Rough figures, taken from calculations and perturbed at random

Within approximate HSE06, the C_Si substitutional defect next to a vacant Si site in 4H-SiC (remark: C_Si–v_Si can rearrange into a lower defect; v_Si can rearrange into a lower defect) is found to have a complex binding energy for total charge -3 of -0.03 eV.

A single Ca atom replacing Hf in the first coordination shell of Y occupying one Hf site in baddeleyite-type HfO2 was studied in approximate HSE06, where its complex binding energy with E_F at mid-gap equals -0.49 eV.